Ti₅AlPt₆ (Cmmm, no. 65) was studied in ML-r²SCAN, where its ΔEf equals -0.98 eV per atom. Within ML-r²SCAN+rVV10, CuCd₄Se₅ (I4̄m2, no. 119) is found to have a ΔEf of -0.56 eV per atom.